Estimates, from a fitted model

# ML-estimated thermal conductivity [W/m·K]; ML-estimated melting point [kelvin]; ML-estimated Young's modulus [GPa]; ML-estimated Debye θ [kelvin]; ML-estimated heat of formation [eV/atom]
potassium bismuth platinum sulfide KBiPt3S5, 1.8, 1193, 48, 177, -0.56
Sc0.73Yb1.27Si2O7, 4.2, 2162, 200, 538, -3.51
In4Sb3S10, 1.0, 997, 43, 214, -0.52
LaSbTe2O, 1.2, 1244, 56, 183, -1.57
Zn2Ge, 21, 789, 90, 321, -0.04
ordered CrP0.5Sb0.5, 6.8, 1450, 170, 401, -0.29
RbTbMo2O8 (C2/c, No. 15), 2.6, 1394, 65, 289, -2.54
BeSiAg2Se4 (I-4, No. 82), 0.57, 1114, 54, 221, -0.49
BiCeSe2O (P4/nmm, No. 129), 0.8, 1476, 74, 197, -1.80
strontium zinc germanide SrZnGe, 2.8, 1314, 80, 294, -0.53
Ca4ErGd3O10, 1.5, 2267, 160, 425, -3.59
CsYW2O8, 2.5, 1597, 100, 299, -2.71
AsFH3KS4, 0.9, 499, 19, 219, -0.65
S2O, 3.9, 330, 15, 192, -0.54
Sc0.98Yb0.02BO3, 20, 1926, 220, 705, -3.37
Cd0.4Mn0.6Te, 1.6, 1227, 37, 166, -0.48
cesium praseodymium bromide Cs3Pr2Br9, 0.41, 1013, 20, 131, -2.25
AlF2 (aluminum difluoride), 4.7, 688, 52, 365, -3.18
Mg1.9Ag0.1Sn, 5.6, 958, 56, 277, -0.24
SrZn9Ag4As8, 1.2, 1207, 80, 249, -0.33
rubidium terbium oxide RbTbO2, 3.2, 2107, 130, 350, -2.99
RbSiPO5 (Pna21, No. 33), 2.1, 1331, 120, 514, -2.80
Li3NbS3.62Te0.38, 1.6, 1056, 30, 258, -1.25
GaGeTe3, 1.0, 840, 41, 181, -0.27